Estimates from a network trained on simulations for materials that may not exist.

When SrZr0.75Hf0.25O3/AgSbO3 on LaScO3(001) is calculated with an ML model of a dielectric-dependent hybrid+SOC (remark: this method failed a lab check), the electron barrier from the first layer into the second is -3.78 eV.
When Pd(111)/TiSi2(001) (C49 structure) is calculated with ML-r²SCAN+rVV10 (remark: this method failed a lab check), the work of separation is 4.55 J/m².
We ran ML-r2SCAN meta-GGA on a dilute Pd solute in Cr (Im-3m) and found that its heat of solution from its element is 0.51 eV.
When CaLaF5 (C2/c) is calculated with ML-HSE06 hybrid DFT, the electronic permittivity is 2.33.
We ran an ML model of the study of a defect (r²SCAN, against HSE06's band edges) on the point defect H_i in BeTe (P42/mnm) (remark: further charges may be stable) and found that its defect's formation energy in mid-gap, under the growth that favours it is 1.51 eV.
We ran ML-r2SCAN meta-GGA on Hf2NbSi2 (P4/mbm) and found that its estimated band gap is 0.00 eV.
When TaRh3 on BAs(110) is calculated with ML-r2SCAN meta-GGA, the interface energy is 1.25 J/m².
When Ir in dilute solid solution in Sb (R-3m) is calculated with ML-r²SCAN+rVV10, the heat of solution from its element is 0.82 eV.
We ran ML-r2SCAN meta-GGA on Ga in Cu at 800 K and found that its free energy of segregation to grain boundaries is -0.22 eV.
When Pna21 ZnCl2(100) on Fm-3m RbBr(110) is calculated with ML-r²SCAN+rVV10 with HSE06 band edges, the valence offset (film less substrate) is -0.71 eV.
We ran ML-r2SCAN meta-GGA on Sb in Ti at 600 K and found that its free energy of segregation to grain boundaries is -0.31 eV.
When S in dilute solid solution in fcc Pd is calculated with ML-r2SCAN meta-GGA, the heat of solution from its element is 0.29 eV.
We ran ML-r²SCAN+rVV10 with HSE06 band edges on monolayer arsenene on NiSi2(110) (remark: this method failed a lab check) and found that its electron barrier is 0.68 eV.
We ran ML-r2SCAN meta-GGA on Ra2CePdO6 (Fm-3m) and found that its mean electron effective mass is 8.3 m_e.
When a-SbSeS (atomic ratio Sb:Se:S = 18:28:54) is calculated with ML-r²SCAN+rVV10 (remark: a learned potential made the glass), the formation energy is 0.01 eV/atom.
When NaAg2AcF8 (I422) is calculated with ML-r2SCAN meta-GGA, the hole mass is 22.0 m_e.